A fitted model's guesses for known or invented materials (not simulated directly).

When KBaBi in F-43m is calculated with ML-HSE06, the electronic permittivity is 6.63.
We ran ML-r²SCAN on Fe3In on amorphous ZrO2 (remark: a learned potential made the glass; this method failed a lab check) and found that its effective work function is 4.18 eV.
When tetragonal BaAl2Te4(100) covered by orthorhombic Rb2ZnCl4(001) is calculated with ML-r2SCAN+rVV10 with HSE06 band edges, the valence offset (film less substrate) is -2.48 eV.
We ran ML-r²SCAN on a (010)-oriented surface of V3Fe6Ir8 in P21/c and found that its surface energy is 2.60 J/m².
When hexagonal yttrium indium oxide in P63cm is calculated with ML-HSE06, on the structure from r2SCAN+U, the electronic permittivity is 3.85.
When the O vacancy in RaCa5O6 in C2/m is calculated with ML-HSE06 (remark: further charges may be stable), the transition level above valence band (+1/0) is 3.84 eV.
When Te vacancy in AgGaSeTe in I212121 is calculated with ML-r2SCAN with HSE06 band edges (remark: further charges may be stable), the transition level above valence band (0/-1) is 0.82 eV.
When a (111)-oriented surface of La4Sc2Ge3S3 in Pca21 is calculated with ML-RPBE, the adsorption energy of H by RPBE is -0.47 eV.
When a dilute Ni impurity in fcc aluminum is calculated with ML-r²SCAN, the heat of solution from its element is -0.92 eV.
When CuMg31O32 in P4/mmm is calculated with ML-r2SCAN+rVV10, the estimated band gap is 0.88 eV.
We ran ML-r2SCAN+rVV10 on C5H8K12O5 in P-1 and found that its mean electron effective mass is 1.62 electron masses.
We ran ML-r2SCAN+rVV10 with HSE06 band edges on Al on Sn's site in Li2Sc5Sn5Au3Se9N6 in P-1 (in the growth that favours it most) (remark: further charges may be stable) and found that its formation energy with Fermi level in mid gap is 1.86 eV.
We ran ML-HSE06 on NaLi3WO5 in P-1 and found that its estimated band gap is 5.20 eV.
We ran an ML model of the study of adsorption in HSE06+D4 (starting from r2SCAN+rVV10's structures) on the (213) surface of Sc3PdO in I4/mcm and found that its adsorption energy of O by HSE06+D4 is -3.64 eV.
We ran ML-HSE06 on ZnInGaSe2S2 in P1 and found that its estimated band gap is 2.58 eV.
We ran ML-r²SCAN on crystalline Hf3VN4 on amorphous Al2O3 (remark: a learned potential made the glass) and found that its unrelaxed work of separation is 1.04 J/m².
When hexagonal WS2(0001) covered by rhombohedral CuRhO2(10-14) is calculated with ML-r2SCAN+rVV10 with HSE06 band edges, the valence offset (film less substrate) is -0.38 eV.
When ZrTiH4N4 in C2 is calculated with ML-r²SCAN (remark: without LO-TO splitting), the highest zone-center phonon frequency is 3345 cm⁻¹.
When the amorphous Al2O3/crystalline PdRu interface is calculated with ML-r²SCAN (remark: a learned potential made the glass; this method failed a lab check), the effective work function is 5.04 eV.
We ran ML-r2SCAN+rVV10 on a film of Ta(110) on α-MoB-type MoB(110) (remark: this method failed a lab check) and found that its work of separation is 4.86 J/m².
We ran an ML model of the study of adsorption in HSE06 (starting from r2SCAN's structures) on a (010)-oriented surface of SrAg3Au9 in C2/m and found that its adsorption energy of H by HSE06 is -0.12 eV.
We ran ML-r²SCAN on CuZn3InS5 in P1 and found that its electronic permittivity by r2SCAN is 6.32.
When Sb2Sr2Bi2S in I4/mmm is calculated with ML-r2SCAN+rVV10, the formation energy is -0.92 eV per atom.
When Zr3FeAu2Al3 in P-62m is calculated with ML-r²SCAN, the bulk modulus is 138 GPa.